1. Pt3Sm2Si5 (space group Ibam, no. 72), (100) slab: ML-r2SCAN meta-GGA work function 4.2 eV
2. Tm2S3 (space group Ia-3): ML-r2SCAN meta-GGA static dielectric constant 12